These calculated values have been blurred a little, so none is exact

approximate HSE06 predicts that the N interstitial and a single As atom replacing Si side by side in 4H-SiC (remark: N_i can rearrange into a lower defect) has a Fermi-level-dependent binding energy at mid-gap of -0.08 eV.
approximate r2SCAN gives the S interstitial in charge state -2 in Al2O3 (R-3c) (corundum) an energy barrier for diffusion (excluding formation) (in all three dimensions) of 2.58 eV.